However they are worded, all statements below give machine-learned estimates of the named method's results, not calculations or measurements. Some random noise has been added.

The ML-estimated r2SCAN+rVV10 value of the relaxed separation energy per unit area for the W(110)/rock salt-type ZrN(001) interface after the addition of 6.0 atoms of S per square nanometre (remark: this method has passed no lab check, and failed one on pairs that react) is 1.5 J/m2.
As for ReB2(10-10) (rhenium diboride structure) covered first with H at 1.5 atoms per nm² and then with Au(001) (remark: this method has passed no lab check, and failed one on pairs that react), the relaxed film-substrate work of separation with ML-estimated r2SCAN+rVV10 comes out at 2.8 J/m².
At the ML-estimated r2SCAN+rVV10 level, the relaxed separation work for W(110) in contact with anti-CdI2-type Ta2C(01-11) across an interface containing H at an areal density of 4.6 nm^-2 (remark: this method has passed no lab check, and failed one on pairs that react) is 3.7 J/m².
Based on ML-estimated r2SCAN+rVV10, the relaxed adhesion energy (work per area to split the interface, minimized over which surface keeps the impurity) for the interface between Cd(0001) and zinc blende-type SiC(110) containing 0.40 ML of Mn (remark: this method failed its lab check) is estimated at 2.05 J/m².
We report the ML-estimated r2SCAN+rVV10 interfacial work of separation (both surfaces relaxed, impurity retained by the one that binds it more strongly) for Sn(100) deposited over S at a dose of 8.3e14 cm^-2 on TaN(001) (rock salt structure) (remark: this method has passed no lab check, and failed one on pairs that react) as about 0.8 J/m².
Here the relaxed adhesion energy (work per area to split the interface, minimized over which surface keeps the impurity) for NiAl(110) in contact with WSi-ended W5Si3-type W5Si3(110) across an interface containing 7.5e14 Cl atoms per square centimetre (remark: this method has passed no lab check, and failed one on pairs that react) is given by ML-estimated r2SCAN+rVV10 as 0.42 J/m².
In the case of an interface holding 11.8 atoms/nm² of Cl between Mo(110) and TaN-ended Ta2N(11-21) (ε-Fe2N structure) (remark: not checked against measurements), the relaxed work of separation from ML-estimated r2SCAN is 0.97 J/m².
For the interface between Sn(100) and V-ended 211 MAX-type V2AlC(0001) containing 1.17 ML of N (remark: this method has passed no lab check, and failed one on pairs that react), the relaxed separation work (lower of the values for leaving the impurity on the film or on the substrate) at the ML-estimated r2SCAN+rVV10 level of theory is about 1.5 J/m².
This section concerns a film of Pt(111) on tetragonal zirconia-type ZrO2(001) with a sheet density of 1.0e15 F atoms per cm² at the interface (remark: this method failed a lab check: a work of adhesion's change between two substrates), whose work of separation (relaxed separated slabs minus the joined interface, per unit area, with the impurity on its preferred side) in ML-estimated r2SCAN+rVV10 is 1.7 J/m².
In the case of Ag(001) on Pd2Si(11-21) (Fe2P structure) with Si at 1.20 monolayer coverage trapped beneath the film (remark: this method has passed no lab check, and failed one on pairs that react), the relaxed work of separation from ML-estimated r2SCAN+rVV10 is 2.0 J/m².
ML-estimated r2SCAN+rVV10 predicts the relaxed adhesion energy (work per area to split the interface, minimized over which surface keeps the impurity) for the interface between Ta(110) and rock salt-type ZrN(001) containing F at a dose of 1.1e15 cm^-2 (remark: this method has passed no lab check, and failed one on pairs that react) to be 1.4 J/m².
In the case of the interface between TiAl(101) and Al-ended V2AlC(0001) (211 MAX structure) containing 2.0e14 atoms/cm² of F (remark: not checked against measurements), the impurity-modified work of separation from ML-estimated r2SCAN is about 2.0 J/m2.
The predicted film-substrate work of separation (including relaxation, with the impurity remaining on the surface where it is more stable) for bixbyite-type Sc2O3(110) covered first with 7.3e14 atoms/cm² of F and then with W(110) (remark: this method failed a lab check: a work of adhesion's change between two substrates), using ML-estimated r2SCAN+rVV10, is 1.8 J/m2.
Turning to Mo2N(001) (anti-anatase structure) covered first with C at 0.69 monolayer coverage and then with Mo(110) (remark: not checked against measurements), the ML-estimated r2SCAN relaxed film-substrate work of separation amounts to 2.5 J/m².
If you need the relaxed adhesion energy (work per area to split the interface, minimized over which surface keeps the impurity) for Ni(111) in contact with tetragonal zirconia-type ZrO2(001) across an interface containing 5.2 atoms of Mn per square nanometre (remark: not checked against measurements), ML-estimated r2SCAN gives 1.2 J/m2.
For the Os(0001)/MoN(10-10) (δ-MoN structure) junction incorporating N at an areal density of 3.9 nm^-2 (remark: not checked against measurements), the relaxed adhesion energy (work per area to split the interface, minimized over which surface keeps the impurity) at the ML-estimated r2SCAN level of theory is about 1.8 J/m².
Q: What is the ML-estimated r2SCAN+rVV10 relaxed separation work (lower of the values for leaving the impurity on the film or on the substrate) for Rh(111)/α-cristobalite-type SiO2(111) with 1.1e15 atoms/cm² of B between film and substrate (remark: this method failed a lab check: a work of adhesion's change between two substrates)? A: 1.5 J/m².
The ML-estimated r2SCAN+rVV10 relaxed work of separation (cost per unit area of detaching the film, with the impurity on the more favourable face) for an interface holding 4.1e14 atoms/cm² of F between Pb(001) and Y2SiO5(001) (X2 oxyorthosilicate structure) (remark: this method failed a lab check: a work of adhesion's change between two substrates) is 1.14 J/m2.
